Properties predicted by machine learning:

Formula & Symmetry & Functional & Formation energy with SOC [eV per atom] \\
\hline
La3Bi26Pd3Rh8 & R-3 & ML-r2SCAN & -0.33 \\